# A fitted model's guesses for materials that may not exist (not first-principles results)

With ML-r²SCAN + spin-orbit coupling, we obtain for C3H20F2N2O5Cu [P-1] a valence spin splitting coefficient α of 0.0000 eV Å. With ML-r²SCAN + spin-orbit coupling, we obtain for Al2SiTe [I-42d] a valence spin splitting coefficient α of 0.1008 eV Å. With ML-r²SCAN + spin-orbit coupling, we obtain for GdCaBO4 [P21/m] a valence spin splitting coefficient α of 0.0000 eV Å. With ML-r²SCAN + spin-orbit coupling, we obtain for Mo6NaCl13 [P-1] a valence spin splitting coefficient α of 0.0000 eV Å. Calculations on HgCs4S2 [R-3m] with ML-r²SCAN + spin-orbit coupling yield a valence spin splitting coefficient α of 0.0000 eV Å. Calculations on Fr2VTeS2 [C2/m] with ML-r²SCAN + spin-orbit coupling yield a valence spin splitting coefficient α of 0.0000 eV Å. Calculations on ordered NH5InScP2O9 [P-1] with ML-r²SCAN + spin-orbit coupling yield a valence spin splitting coefficient α of 0.0000 eV Å. With ML-r²SCAN + spin-orbit coupling, we obtain for C16H10BrRhO2 [P-1] a valence spin splitting coefficient α of 0.0000 eV Å. With ML-r²SCAN + spin-orbit coupling, we obtain for MgLiNaTe2 [P3m1] a valence spin splitting coefficient α of 0.1139 eV Å. With ML-r²SCAN + spin-orbit coupling, we obtain for Fe2Zn3La4Ge3N12 [P4mm] a valence spin splitting coefficient α of 0.0665 eV Å. Calculations on Fr2SnTeBi [Imm2] with ML-r²SCAN + spin-orbit coupling yield a valence spin splitting coefficient α of 0.5910 eV Å. Calculations on Cl2PtAs4O8Br2 [P21/c] with ML-r²SCAN + spin-orbit coupling yield a valence spin splitting coefficient α of 0.0000 eV Å. Calculations on C11H12P2O9 [P1] with ML-r²SCAN + spin-orbit coupling yield a valence spin splitting coefficient α of 0.0118 eV Å. With ML-r²SCAN + spin-orbit coupling, we obtain for Rb3CuO3 [P-1] a valence spin splitting coefficient α of 0.0000 eV Å. With ML-r²SCAN + spin-orbit coupling, we obtain for NpMg2N3 [Immm] a valence spin splitting coefficient α of 0.0000 eV Å. With ML-r²SCAN + spin-orbit coupling, we obtain for Cs2InSb2 [Pnma] a valence spin splitting coefficient α of 0.0000 eV Å. Calculations on InPbLiCl6 [P43212] with ML-r²SCAN + spin-orbit coupling yield a valence spin splitting coefficient α of 0.0730 eV Å. With ML-r²SCAN + spin-orbit coupling, we obtain for PaScTe4 [C2/m] a valence spin splitting coefficient α of 0.0000 eV Å. Calculations on InAg3Se3 [P21/c] with ML-r²SCAN + spin-orbit coupling yield a valence spin splitting coefficient α of 0.0000 eV Å. Calculations on α-tin tungstate with ML-r²SCAN + spin-orbit coupling yield a valence spin splitting coefficient α of 0.0000 eV Å. Calculations on Cs3Rb3H4ClF [P-3m1] with ML-r²SCAN + spin-orbit coupling yield a valence spin splitting coefficient α of 0.0000 eV Å. With ML-r²SCAN + spin-orbit coupling, we obtain for Ta2P8Se15S5Cl10 [P-1] a valence spin splitting coefficient α of 0.0000 eV Å. With ML-r²SCAN + spin-orbit coupling, we obtain for Lu3Mn4O10 [Pbca] a valence spin splitting coefficient α of 0.0000 eV Å. With ML-r²SCAN + spin-orbit coupling, we obtain for Cs2Ca3F8 [C2/m] a valence spin splitting coefficient α of 0.0000 eV Å. Calculations on Zn2Ag2SiO5 [P3121] with ML-r²SCAN + spin-orbit coupling yield a valence spin splitting coefficient α of 0.1640 eV Å. Calculations on CuCe3SiS7 [P63] with ML-r²SCAN + spin-orbit coupling yield a valence spin splitting coefficient α of 0.1527 eV Å. Calculations on CrSrMg2N4 [Pmmn] with ML-r²SCAN + spin-orbit coupling yield a valence spin splitting coefficient α of 0.0000 eV Å. With ML-r²SCAN + spin-orbit coupling, we obtain for CeAg2As2 [P-3m1] a valence spin splitting coefficient α of 0.0000 eV Å. With ML-r²SCAN + spin-orbit coupling, we obtain for HgZn3Te4 [Pm] a valence spin splitting coefficient α of 0.1582 eV Å. With ML-r²SCAN + spin-orbit coupling, we obtain for TiRb6Ge2Te6O3 [P-1] a valence spin splitting coefficient α of 0.0000 eV Å. Calculations on SnZn2Sc3RbF18 [P1] with ML-r²SCAN + spin-orbit coupling yield a valence spin splitting coefficient α of 0.0622 eV Å. Calculations on Rb2TeS4 [C2/m] with ML-r²SCAN + spin-orbit coupling yield a valence spin splitting coefficient α of 0.0000 eV Å.